B22C4Si3 [Cm, no. 8] was studied in an ML model of a calculation of effective masses (r2SCAN on HSE06's structure, without spin-orbit coupling), where its average effective mass of holes equals 0.8 mₑ. Within ML-r2SCAN+U+rVV10, Cl6Cu2Rb2V [P-1, no. 2] is found to have a predicted E_gap of 1.6 eV. Within ML-DFT-r2SCAN, sodium dititanate [Pbam, no. 55] is found to have a predicted E_gap of 3.0 eV. C8H9F2Sn3O4 [P2_1, no. 4] was studied in ML-r2SCAN+rVV10, where its hole effective mass equals 4 mₑ. Within ML-DFT-r2SCAN, a dilute Au impurity in titanium [P6/mmm, no. 191] is found to have a solution energy E_sol (elemental solute reference) of -0.9 eV. 26.6Al2O3-38SrO-24.1TiO2-11.4HfO2 glass (mol%) was studied in ML-r2SCAN+rVV10 (remark: a learned potential made the glass), where its formation energy E_f equals -3.3 eV atom⁻¹. Within ML-DFT-r2SCAN, a CaTl/a-Al2O3 stack, interfacial oxygen 7 nm⁻² (remark: a learned potential made the glass) is found to have an ideal work of separation with unrelaxed surfaces of 2.8 J/m^2. Substitutional N on the O site (NO) in Ba6Nb4O18Pt [R-3m, no. 166] (Δμ at the growth limit of lowest defect ΔHf) was studied in ML-r2SCAN with HSE06 band edges (remark: further charges may be stable), where its formation energy with the Fermi level at midgap equals 3.7 eV. BaCaH6C4N2O7(011) [P-1, no. 2] was studied in ML-RPBE, where its RPBE Ead(OH) equals 1.8 eV. AgPd4Sc5 [P4/mmm, no. 123] was studied in ML-DFT-r2SCAN, where its ΔHf equals -0.8 eV atom⁻¹. Within ML-HSE06 with spin–orbit coupling, the GaAsP (P fraction 0.125)/In0.5625Ga0.4375As0.3125P0.6875 heterojunction grown on GaAs(001) (remark: this method failed a lab check) is found to have a conduction band offset Ec(In0.5625Ga0.4375As0.3125P0.6875) − Ec(GaAs0.875P0.125) of -0.1 eV. FeLa3Ni2Ru3 [P-3, no. 147] was studied in ML-DFT-r2SCAN, where its bulk elastic modulus equals 105 GPa. Within ML-DFT-HSE06, tetragonal BIT is found to have a static εr of 162. Within ML-r2SCAN+rVV10, Ba(110) on a KCl(110) (rock salt type) substrate (remark: this method failed a lab check) is found to have a separation work of 0.3 J/m^2. Within ML-r2SCAN+rVV10, Pt3Sn(111) on Ti-ended Ti2AlC(0001) (211 MAX structure) (remark: this method failed a lab check) is found to have a separation work of 5.1 J/m^2. Within ML-DFT-r2SCAN, CuLi2O4Rh [P2/m, no. 10] is found to have a resistivity ρ at 300 K of 78 μΩ-cm.